Machine-learning estimates, not calculations

Potassium in an interstitial position next to potassium in an interstitial position in alpha-quartz silica [P3₂21] was studied in surrogate HSE06 (remark: shallow levels aren't counted), where its (2+/0) level relative to the valence band maximum equals 5.05 eV. Vacancy-mediated antimony diffusion on the aluminum sublattice in corundum alumina [R-3c] (charge state -1) was studied in estimated r2SCAN, where its migration barrier equals 2.65 eV. A lanthanum-on-oxygen antisite next to substitutional titanium on the lanthanum site in hexagonal lanthanum oxide was studied in ML-estimated HSE06, where its Eb ((La_{O}–Ti_{La})⁶⁺ formed from La_{O}⁵⁺ + Ti_{La}⁺, > 0 is attractive) equals 0.81 eV. Substitutional scandium on the hafnium site next to substitutional yttrium on the zirconium site in HZO [Pc] (an ordered alloy) was studied in surrogate HSE06, where its Eb (n-type limit, EF = Ec, > 0 is attractive) equals -0.14 eV. Within surrogate HSE06, carbon in an interstitial position next to hydrogen in an interstitial position in tungstenite (tungsten disulfide) [P6₃/mmc] (remark: shallow levels aren't counted) is found to have a (+/0) level relative to the valence band maximum of 0.8 eV. Substitutional aluminum on the calcium site next to substitutional chlorine on the fluorine site in calcium fluoride [Fm-3m] was studied in ML-predicted HSE06, where its Eb ((Al_{Ca}–Cl_{F})⁴⁺ formed from Al_{Ca}⁺ + Cl_{F}²⁺ + h⁺, > 0 is attractive) equals 0.19 eV. Substitutional boron on the carbon site next to substitutional platinum on the silicon site in 4H-silicon carbide [P6₃mc] was studied in surrogate HSE06, where its Eb ((B_{C}–Pt_{Si})⁻ formed from B_{C}⁻ + Pt_{Si}⁰, > 0 is attractive) equals 0.86 eV. Interstitial molybdenum diffusion in zircon-type hafnium silicate [I4₁/amd] (charge state +6) was studied in estimated r2SCAN, where its migration barrier equals 1.44 eV. I on N's site next to N on Si's site in beta-Si3N4 [P63/m] was studied in estimated HSE06 (remark: shallow levels aren't counted), where its (+/0) level relative to the valence band maximum equals 2.65 eV. Within surrogate HSE06, interstitial C next to interstitial Ga in wurtzite GaN [P63mc] is found to have an Eb ((Cᵢ–Gaᵢ)⁺ formed from Cᵢ⁰ + Gaᵢ⁺, > 0 is attractive) of 2.34 eV. Within ML-HSE06, chromium in an interstitial position next to sodium in an interstitial position in monoclinic hafnium oxide [P2₁/c] (remark: shallow levels aren't counted) is found to have a (3+/2+) level relative to the valence band maximum of 2.64 eV. B on Al's site next to Zr on La's site in rhombohedral LaAlO3 [R-3c] was studied in ML-HSE06, where its Eb (EF = Ev + Eg/2, > 0 is attractive) equals 0.23 eV. Within ML-predicted HSE06, substitutional manganese on the aluminum site next to substitutional rhenium on the aluminum site in wurtzite aluminum nitride is found to have an Eb ((Mn_{Al}–Re_{Al})⁺ formed from Mn_{Al}⁰ + Re_{Al}⁺, > 0 is attractive) of 1.1 eV. Within ML-estimated HSE06, substitutional antimony on the zirconium site next to nitrogen in an interstitial position in monoclinic zirconia [P2₁/c] (remark: shallow levels aren't counted) is found to have a (3+/2+) level relative to the valence band maximum of 1.78 eV. Fluorine in an interstitial position next to an oxygen interstitial in beta-gallium oxide was studied in ML-predicted HSE06, where its Eb ((Fᵢ–Oᵢ)²⁺ formed from Fᵢ⁺ + Oᵢ⁺, > 0 is attractive) equals 0.26 eV. Substitutional phosphorus on the silicon site next to substitutional rhenium on the silicon site in disilicon dinitride oxide [Cmc2₁] was studied in estimated HSE06 (remark: shallow levels aren't counted), where its (2-/3-) level's depth below the conduction band minimum equals 0.14 eV. Within estimated HSE06, Mo on Sc's site next to O on Sc's site in cubic Sc2O3 [Ia-3] is found to have an Eb ((Mo_{Sc}–O_{Sc})⁺ formed from Mo_{Sc}⁺ + O_{Sc}⁰, > 0 is attractive) of 1.19 eV. Substitutional beryllium on the indium site next to chromium in an interstitial position in cubic indium oxide was studied in ML-estimated HSE06, where its Eb ((Be_{In}–Crᵢ)²⁺ formed from Be_{In}⁻ + Crᵢ³⁺, > 0 is attractive) equals 2.48 eV. Substitutional germanium next to a vacancy in carbon [Fd-3m] was studied in ML-estimated HSE06 (remark: shallow levels aren't counted), where its (+/0) level relative to the valence band maximum equals 0.3 eV. Within ML-estimated HSE06, substitutional nickel on the tungsten site next to substitutional tantalum on the tungsten site in 2H-tungsten diselenide [P6₃/mmc] is found to have an Eb (n-type limit, EF = Ec, > 0 is attractive) of -0.75 eV. Within ML-predicted r2SCAN, interstitial cobalt diffusion in zincblende boron nitride [F-43m] (charge state +3) is found to have a migration barrier of 3.11 eV. Substitutional lutetium on the gallium site next to an arsenic interstitial in CuAu-type InGaAs₂ (an ordered alloy) was studied in ML-predicted HSE06, where its Eb ((Lu_{Ga}–Asᵢ)⁺ formed from Lu_{Ga}⁰ + Asᵢ⁺, > 0 is attractive) equals 0.28 eV. Within surrogate HSE06, Mo migration by the interstitial mechanism in ZnO [P63mc] (wurtzite, charge +6) is found to have a migration barrier of 1.95 eV. Within surrogate HSE06, interstitial strontium diffusion in rhombohedral lithium tantalate [R3c] (charge state +2) is found to have a migration barrier of 2.04 eV.